Estimated by a model fitted to DFT

cubic SrHg (111) deposited on cubic TiIr3 (111) / ML-predicted r2SCAN+rVV10 / ideal work of separation 2.59 J m⁻²
C2/c Cu6Sn5(001) on P21212 Pd7Se4(010) / ML-predicted r2SCAN+rVV10 / ideal work of separation 2.39 J m⁻²